Neural-network predictions:

Ba2TaLuN4 (P4mm, no. 99) / ML-DFT-r2SCAN / vibrational free energy F_vib at T = 100 K: 48.8 meV atom⁻¹
Cd4Se2SO (P212121, no. 19) / ML-r2SCAN and r2SCAN+rVV10 / αel: 28.5 Å³ per formula unit
Hf4CrSi3 (P4/mmm, no. 123) / ML-DFT-r2SCAN / density of states at the Fermi energy including spin-orbit interaction: 0.463 per eV per atom
LuMnC (P42/mmc) / ML-DFT-r2SCAN / energy of cohesion: 5.40 eV/atom